A fitted model's guesses for possibly hypothetical materials.

Task: estimate the ML-r2SCAN+rVV10 result for NiAl(110) on NiSi2(110) (fluorite structure) (remark: this method failed a lab check).
Answer: contact angle 67 degrees